Read every value below as a machine-learned estimate of what the stated method would give, not as a calculation or measurement. Some random noise has been added.

The value we adopt for the ML-predicted DFT-HSE06 pairing energy (positive means attraction) for neutral defects of a vacancy–B defect pair (Vac_O–B_Sc) in cubic Sc₂O₃ (Ia3̄, cubic) is about 0.61 eV.
The value we adopt for the ML-predicted DFT-HSE06 binding energy (energy cost of separating the pair) for neutral pair from neutral constituents of a vanadium dopant on a germanium site neighboring a carbon dopant on an oxygen site in rutile GeO2 is 2.0 eV.
For the binding energy (positive if they attract) (between neutral defects) for the B–Ru complex (B(Si)–Ru(i)) in sinoite (disilicon dinitride oxide), the ML-predicted DFT-HSE06 value is 5.4 eV.
Method: ML-predicted DFT-HSE06; property: binding energy (positive if they attract) (between neutral defects); structure: a Ti-for-Sn substitution neighboring vanadium in an interstitial position in α-tin monoxide; value: about -1.3 eV.
For the binding energy of the complex for neutral pair from neutral constituents (positive means attraction) of a complex of the Li interstitial and the S interstitial in quartz (silica) (P3221), ML-predicted DFT-HSE06 yields about 4.0 eV.
The ML-predicted DFT-HSE06 prediction for the binding energy (positive if they attract) (between neutral defects) of the P(O)–F(i) pair in fluorite ceria is 1.0 eV.
The ML-predicted DFT-HSE06 result for the binding energy E_b (neutral defects, > 0 is attractive) of a Co–Ca defect pair (Co_i–Ca_Ga) in beta-Ga2O3 (C2/m) is about 4.3 eV.
For a system consisting of Zr on Zn's site next to interstitial Cr in zinc-blende ZnS (F-43m), the ML-predicted DFT-HSE06 binding energy E_b for neutral pair from neutral constituents (positive = bound) is 1.75 eV.
With ML-predicted DFT-HSE06, the binding energy E$_{b}$ (neutral defects, > 0 is attractive) for a defect pair of C at the In position and Si at the P position ($\mathrm{C_{In}}$–$\mathrm{Si_{P}}$) in ZB indium phosphide is about 2.1 eV.
Property: binding energy (positive if they attract) (between neutral defects); system: an interstitial Pd atom paired with Cl at the Se position (Pd_i–Cl_Se) in ZnSe; ML-predicted DFT-HSE06 value: 0.92 eV.
